Task: estimate the ML-hybrid DFT (HSE06) result for the (105) surface of MgWO4 [I41/amd] (from the bulk band edges).
Answer: E_vac − E_VBM 9.3 eV

Q: What does ML-DFT (r2SCAN) give for BaAgInF6 (10-10) [P312] (from the bulk band edges)?
A: The E_vac − E_VBM is 6.3 eV.

Task: estimate the ML-r²SCAN+rVV10 result for Sc4Se3S3 (201) [Pnma] (from the bulk band edges).
Answer: E_vac − E_VBM 5.8 eV

Q: What does ML-hybrid DFT (HSE06) give for the (100) surface of Sb2S3 [Pccn] (from the bulk band edges)?
A: The E_vac − E_VBM is 5.7 eV.

Task: estimate the ML-DFT (r2SCAN) result for CaInF5 (001) [P21/c] (from the bulk band edges).
Answer: E_vac − E_VBM 9.3 eV

Task: estimate the ML-DFT (r2SCAN) result for the (10-14) surface of BaNb2O3(AsO4)2 [R-3c] (from the bulk band edges).
Answer: E_vac − E_VBM 8.3 eV

Q: What does ML-hybrid DFT (HSE06) give for KRb2In3S6 (30-1) [C2/c] (from the bulk band edges)?
A: The E_vac − E_VBM is 5.7 eV.

Q: What does ML-r²SCAN+rVV10 give for Sr8Hf3Ti3S20 (010) [C2] (from the bulk band edges)?
A: The E_vac − E_VBM is 5.6 eV.

Task: estimate the ML-DFT (r2SCAN) result for the (010) surface of Cd3O2S [Cc] (from the bulk band edges).
Answer: E_vac − E_VBM 6.2 eV

Q: What does ML-hybrid DFT (HSE06) give for the (10-11) surface of Sr3NiTa2O9 [P-3m1] (from the bulk band edges)?
A: The E_vac − E_VBM is 6.1 eV.

Task: estimate the ML-r²SCAN+U result for the (22-1) surface of AuNi(CO3)2 [C2/c] (from the bulk band edges).
Answer: E_vac − E_VBM 6.8 eV

Task: estimate the ML-hybrid DFT (HSE06) result for CaCdHg2Se4 (110) [I-42m] (from the bulk band edges).
Answer: E_vac − E_VBM 6.2 eV

Q: What does ML-hybrid DFT (HSE06) give for B1 CsI (100) (from the bulk band edges)?
A: The E_vac − E_VBM is 6.1 eV.

Task: estimate the ML-DFT (r2SCAN) result for the (010) surface of Mg2CdSeTe2 [Cmc21] (from the bulk band edges).
Answer: E_vac − E_VBM 6.1 eV

Q: What does ML-DFT (r2SCAN) give for Sr5CuO6 (100) [C2/c] (from the bulk band edges)?
A: The E_vac − E_VBM is 3.1 eV.

Q: What does ML-hybrid DFT (HSE06) give for Pu(BrO3)4 (110) [P42/n] (from the bulk band edges)?
A: The E_vac − E_VBM is 9.7 eV.

Task: estimate the ML-r²SCAN+rVV10 result for the (031) surface of Rb2AgBr3Cl [Amm2] (from the bulk band edges).
Answer: E_vac − E_VBM 6.0 eV

Q: What does ML-hybrid DFT (HSE06) give for the (120) surface of Cu2MnSiS4 [Pmn21] (from the bulk band edges)?
A: The E_vac − E_VBM is 5.9 eV.

Task: estimate the ML-hybrid DFT (HSE06) result for Ag8Cd15Ga8SnS32 (010) [P1] (from the bulk band edges).
Answer: E_vac − E_VBM 5.8 eV

Q: What does ML-DFT (r2SCAN) give for the (131) surface of Ca3SrO4 [Cmmm] (from the bulk band edges)?
A: The E_vac − E_VBM is 4.2 eV.

Q: What does ML-hybrid DFT (HSE06) give for C15H13NO4 (01-1) [P-1] (from the bulk band edges)?
A: The E_vac − E_VBM is 5.9 eV.

Task: estimate the ML-DFT (r2SCAN) result for Ba3Ca2MgP12O36 (010) [P1] (from the bulk band edges).
Answer: E_vac − E_VBM 8.5 eV

Q: What does ML-r²SCAN+rVV10 give for the (010) surface of Mn6H8ClAgN2 [C2/c] (from the bulk band edges)?
A: The E_vac − E_VBM is 4.3 eV.

Task: estimate the ML-DFT (r2SCAN) result for the (114) surface of Sr2VO4 [I4/mmm] (from the bulk band edges).
Answer: E_vac − E_VBM 3.5 eV

Task: estimate the ML-hybrid DFT (HSE06) result for SiGeO4 (110) [I41/a] (from the bulk band edges).
Answer: E_vac − E_VBM 9.9 eV

Task: estimate the ML-hybrid DFT (HSE06) result for K6CdF8 (331) [Fm-3m] (from the bulk band edges).
Answer: E_vac − E_VBM 7.2 eV

Q: What does ML-DFT (r2SCAN) give for NaSrRhH6 (311) [F-43m] (from the bulk band edges)?
A: The E_vac − E_VBM is 5.5 eV.

Task: estimate the ML-DFT (r2SCAN) result for the (100) surface of K5Rb3Na4Bi3Sb [P21/c] (from the bulk band edges).
Answer: E_vac − E_VBM 2.2 eV

Q: What does ML-DFT (r2SCAN) give for Ba3HfSn2O9 (01-12) [P-3m1] (from the bulk band edges)?
A: The E_vac − E_VBM is 6.0 eV.

Task: estimate the ML-hybrid DFT (HSE06) result for Y3AlS6 (511) [Cmc21] (from the bulk band edges).
Answer: E_vac − E_VBM 6.5 eV

Q: What does ML-r²SCAN+rVV10 give for Li2MgSnSe4 (001) [I-42m] (from the bulk band edges)?
A: The E_vac − E_VBM is 5.3 eV.

Q: What does ML-hybrid DFT (HSE06) give for the (310) surface of C15H18O3S2 [Cc] (from the bulk band edges)?
A: The E_vac − E_VBM is 5.9 eV.